| Formula | Theory | Remark | Ec − EF at the interface [eV] |
|---|---|---|---|
| Al(100)/MgCl2(0001) interface | ML-r2SCAN+rVV10 with HSE06 band edges | this method failed a lab check | 2.23 |
| Pm-3m YAg(110) on Cm ScAl3N4(010) [wurtzite (11-20)] | ML-r2SCAN+rVV10 with HSE06 band edges | this method failed a lab check | 2.07 |
| Ti2AlN(0001)/KH(110) interface | ML-r2SCAN+rVV10 with HSE06 band edges | this method failed a lab check | 0.46 |
| MgPd(100)/Mg2Ge(111) interface | ML-r2SCAN+rVV10 with HSE06 band edges | this method failed a lab check | 0.14 |